ML-r2SCAN+rVV10 predicts that rhombohedral PrAlO3(01-12) grown on cubic Ge(100), fit 2 (remark: this method failed a lab check) has a work of interfacial separation of 1.54 J m-2.
ML-r2SCAN+rVV10 gives cubic CaF2(110) grown on cubic PbTe(110) (remark: this method failed a lab check) a work of interfacial separation of 0.32 J m-2.
ML-r²SCAN predicts that the (010) surface plane of Ba2ZnAs2 (barium zinc arsenide) (Ibam) has an IP of 2.72 eV.
ML-r²SCAN gives the (112) surface of VMo5Ge2 (P-4m2) a surface energy per unit area of 2.65 J m-2.
ML-r²SCAN gives TiZrAs2 (P4/mmm) a resistivity ρ at 300 K of 33.5 micro-ohm cm.
ML-r²SCAN predicts that the intermetallic ErPtCu4(10-11) surface (R3m) has a surface energy per unit area of 1.63 J m-2.
ML-HSE06 gives Ga7NiSi8O28 (P1) an estimated E_g of 2.55 eV.
ML-r²SCAN predicts that Nb3Pt deposited on CdS(0001) has a specific interface energy γ_i of 0.16 J m-2.
ML-RPBE predicts that the (102) surface of PdPtCu4 (Cmcm) has a DFT-RPBE adsorption energy E_ads of H of -0.31 eV.
ML-r2SCANh predicts that Sr2ZnTeO6 (C2/m) has an electronic contribution to the dielectric constant of 3.71.
ML-r2SCAN+rVV10 gives the (100) surface of Sr2MgSb2 (Ibam) an IP of 3.62 eV.
ML-r²SCAN predicts that the (011) surface of C12H14O3 (P-1) (from the bulk band edges) has an IP of 5.53 eV.
an ML model of the study of adsorption in HSE06+D4 (starting from r2SCAN's structures) predicts that the intermetallic DyOsZn2(131) surface (Cmcm) has a ΔE_ads(OH) at the HSE06-D4 level of -1.61 eV.
ML-HSE06 gives amorphous Sb24Se60Te16 (remark: a learned potential made the glass) an estimated band gap E_g excluding band-tail states of 1.32 eV.
ML-r²SCAN gives Zn8In (I4/mmm) a free-carrier plasma frequency of 9.73 eV.
ML-r²SCAN predicts that Ni as a dilute alloying solute in face-centered cubic Au has a heat of solution with respect to the pure elemental solute of 0.54 eV.